Rough figures, taken from calculations and perturbed at random.

The approximate HSE06 data give the binding energy (positive if they attract) (between neutral defects) for the complex formed by Si substituting for Hf and Al substituting for Hf in ferroelectric orthorhombic hafnium oxide as 0.87 eV.
We consider the Ru(31-40) GB with S_i at site 1, for which the approximate r²SCAN segregation energy per defect is -2.37 eV.
The approximate r2SCAN+rVV10 with HSE06 band edges number for the conduction offset (film less substrate) of I4/mmm KrF2(112) on Cm AlGa3N4(010) [wurtzite (11-20)] is 0.45 eV.
Method: approximate HSE06; property: migration barrier (within the (0 0 1) plane); structure: O diffusing interstitially in molybdenum disulfide (P6_3/mmc, bulk 2H, neutral); value: about 1.7 eV.
This section concerns the complex formed by an O monovacancy and N substituting for O in magnesium oxide, whose transition level above valence band (+1/0) in approximate PBE0 is about 3.72 eV.
For C on N's site next to Ge on Si's site in β-Si3N4 (P63/m), approximate r²SCAN gives the lowest energy found relative to the nearest pair (charge -1, 3.58 Å apart) as 0.28 eV.
What does approximate r²SCAN give for the free energy of segregation to grain boundaries of Ga in Ti at 750 K? -0.27 eV.
Within the approximate r²SCAN approximation, the unrelaxed work of separation for crystalline NbTiC2 on an a-Al2O3 substrate, with 7 O/nm² at the interface (remark: a learned potential made the glass) takes the value 2.17 J/m².
If you need the shift of the band offsets (Al0.25Ga0.75N less GaN) for Sc replacing Al or Ga at the interface of Al0.25Ga0.75N grown on GaN(0001) (2.85×10¹⁴ per cm²), approximate r²SCAN gives 0.0 eV.
In the approximate r²SCAN description of Na migration by the interstitial mechanism in HfO2 (P21/c, monoclinic, charge +1), the migration barrier (within the (-1 0 2) plane) is 2.5 eV.
Density functional theory with approximate r²SCAN puts the free energy of segregation to grain boundaries for Cd solute in hcp Co at 400 K at -0.6 eV.
System: a film of hexagonal CaTa4O11(11-20) on monoclinic V2Se9(110); functional: approximate r2SCAN+rVV10 with HSE06 band edges; conduction offset (film less substrate): about 1.49 eV.
At the approximate HSE06 level, the transition level above valence band (+2/+1) for the complex formed by N substituting for O and N substituting for O in hafnium oxide (Pca2_1) is 2.4 eV.
